Approximate values from a learned model for materials that may not exist (not simulated directly):

At the ML-r2SCAN with HSE06 band edges level, B on Si's site in MgB2SiN4 (space group I-42m) (remark: further charges may be stable) shows a charge-state transition level (0/−1) referenced to the VBM of 1.1 eV.

According to ML-DFT-r2SCAN, a largely disordered La gate electrode on HfSiO4 (remark: a learned potential made the glass; this method failed a lab check) has an effective gate work function φm,eff of 3.6 eV.